Neural-network predictions for real and hypothetical materials (not simulated directly).

Bi14O16(MoO4)5 in C2 / ML-r²SCAN / binding energy per atom relative to free atoms (SOC included) 4.36 eV atom⁻¹
La₂Ta₃InWN₈ in P-1 / ML-r²SCAN / binding energy per atom relative to free atoms (SOC included) 6.47 eV atom⁻¹
Tl2MnF6 in P-3m1 / ML-r²SCAN / binding energy per atom relative to free atoms (SOC included) 3.66 eV atom⁻¹
Ba₂Ga₂O₅ in P2₁/c / ML-r²SCAN / binding energy per atom relative to free atoms (SOC included) 5.13 eV atom⁻¹
Ca₃RhPt₂ZnAl₂ in P3m1 / ML-r²SCAN / binding energy per atom relative to free atoms (SOC included) 4.19 eV atom⁻¹
Y₃MnAu₂ in P4/mmm / ML-r²SCAN / binding energy per atom relative to free atoms (SOC included) 4.41 eV atom⁻¹
Ta₂Se₂S in P2₁/m / ML-r²SCAN / binding energy per atom relative to free atoms (SOC included) 5.55 eV atom⁻¹
NaRaFeSi₂O₇ in P2₁/m / ML-r²SCAN / binding energy per atom relative to free atoms (SOC included) 5.73 eV atom⁻¹